TaNi2Ru (I4/mmm) | ML-r2SCAN | highest plasma frequency ωp in any direction 4.12 eV
RhAg2Cu5 (I4/mmm) | ML-r2SCAN | interband imaginary permittivity ε″ at 1.5 eV 28.9
Al₀.₅Ga₀.₅As₀.₆₂₅Sb₀.₃₇₅/AlAsSb (43.75% Sb) heterojunction on a (110) In₀.₃₁₂₅Al₀.₆₈₇₅As substrate | ML-HSE06 + SOC | estimated band gap Eg of AlAs₀.₅₆₂₅Sb₀.₄₃₇₅ 1.37 eV
monoclinic Ca₂Co₂Ga (C2/c, monoclinic) | ML-r2SCAN | θD 321 K